Rough figures, taken from calculations and perturbed at random

β-Ga2O3, substitutional C on the O site and a single Fe atom replacing Ga on neighbouring sites by approximate HSE06 (remark: the host may rearrange around C_O–Fe_Ga(+6); C_O–Fe_Ga(+6) may not be converged; C_O(+5) may not be converged) -> binding energy (attraction positive) for C_O(+5) + Fe_Ga(+1) → C_O–Fe_Ga(+6) 2.54 eV
c-BN, N monovacancy immediately neighbouring substitutional C on the B site by approximate HSE06 (remark: C_B–v_N can rearrange into a lower defect; v_N can rearrange into a lower defect) -> neutral-state association energy 4 eV